{"formula": "Ag2TlCu2", "sg": "C2/m", "xc": "ML-r²SCAN", "estimated band gap [eV]": 0.0}